Estimated by a model fitted to DFT

{"formula": "hexagonal beryllium (0001) on orthorhombic Ba₂PdF₆ (100)", "xc": "ML-r2SCAN+rVV10", "remark": "this method failed a lab check: work of separation", "work of separation per unit area [J m-2]": 1.24}
{"formula": "tetragonal tribarium silicate (110) on pyrochlore lanthanum stannate (100)", "xc": "ML-r2SCAN+rVV10", "work of separation per unit area [J m-2]": 2.23}
{"formula": "lithium phosphate (110) with a barium (110) overlayer", "xc": "ML-r2SCAN+rVV10", "remark": "this method failed a lab check: a work of adhesion's change between two substrates", "interface separation energy [J m-2]": 0.49}
{"formula": "Heusler Co₂MnSn (100) on hexagonal tungsten mononitride (0001)", "xc": "ML-r2SCAN+rVV10", "work of separation per unit area [J m-2]": 5.69}
{"formula": "C15 LuIr₂ (111) on fcc cobalt (111)", "xc": "ML-r2SCAN+rVV10", "work of separation per unit area [J m-2]": 3.81}
{"formula": "P-3m1 Sb2Te(0001) on Pnma Co2Si(101)", "xc": "ML-r2SCAN+rVV10", "work of separation per unit area [J m-2]": 1.99}
{"formula": "monoclinic Sr₂Ru₃O₁₀ (101̄) on cubic strontium titanate (110)", "xc": "ML-r2SCAN+rVV10", "remark": "this method failed a lab check: work of separation", "work of separation per unit area [J m-2]": 1.8}
{"formula": "tetragonal titanium hydride (112) on fcc gold (111)", "xc": "ML-r2SCAN+rVV10", "work of separation per unit area [J m-2]": 2.27}
{"formula": "triclinic calcium pyrovanadate (101) on tetragonal strontium peroxide (001)", "xc": "ML-r2SCAN+rVV10", "work of separation per unit area [J m-2]": 0.58}
{"formula": "cubic LiZn (111) on bcc lithium (111)", "xc": "ML-r2SCAN+rVV10", "work of separation per unit area [J m-2]": 1.13}
{"formula": "Imm2 SrSi6N8(100) on P42/mnm SnO2(100)", "xc": "ML-r2SCAN+rVV10", "work of separation per unit area [J m-2]": 3.33}
{"formula": "B2 TbMg (100) on cubic titanium nitride (100)", "xc": "ML-r2SCAN+rVV10", "work of separation per unit area [J m-2]": 2.1}
{"formula": "hexagonal tungsten carbide (101̄0) on brownmillerite barium indate (100)", "xc": "ML-r2SCAN+rVV10", "remark": "this method failed a lab check: work of separation", "work of separation per unit area [J m-2]": 2.15}
{"formula": "P-6m2 WN(0001) on R-3m TlBiS2(0001)", "xc": "ML-r2SCAN+rVV10", "remark": "this method failed a lab check: work of separation", "work of separation per unit area [J m-2]": 1.12}
{"formula": "B2 YAg (110) on CsCl-type PrCd (100)", "xc": "ML-r2SCAN+rVV10", "work of separation per unit area [J m-2]": 1.8}
{"formula": "R-3m Bi3Se4(0001) on I4/mmm NbGa3(112)", "xc": "ML-r2SCAN+rVV10", "work of separation per unit area [J m-2]": 1.23}